Output of a DFT surrogate for materials that may not exist

formula	symmetry	method	result
intermetallic IrSn6Pt	Pmc2_1	ML-r2SCAN	estimated band gap with spin-orbit coupling 0.0 eV
CaCdO2 (calcium cadmium oxide)	P-4m2	ML-r2SCAN+U	net magnetic moment 0.00 μB per atom
Cd2MnSnO6	R3	ML-r2SCAN	electron mass (along c) 1.0 m_e
Tl8FeNiTe3Se3	P2	ML-r2SCAN+rVV10 shifted to the HSE06 gap	birefringence at 589 nm 0.6